Estimates, from a fitted model

# ML-estimated band gap [eV]; ML-estimated high-frequency dielectric constant
Ta$_{0.08}$Nb$_{0.92}$N$_2$O [R$\bar{3}$m] | 1.80 8
Rb$_2$Al$_3$CuSe$_6$ | 2.58 4.3
Ge0.99Cu0.01S [Pnma] | 1.59 11
CeS$_{0.6}$Se$_{0.4}$F | 2.13 4.8
AlTe$_{0.47}$S$_{0.53}$ | 2.10 7.6
Ba$_4$Sn$_3$S$_{10}$ | 2.19 5.4
KAg(TaSe$_4$)$_2$ | 1.18 9
Tl2Se0.05S2.95 [I213] | 1.70 7.6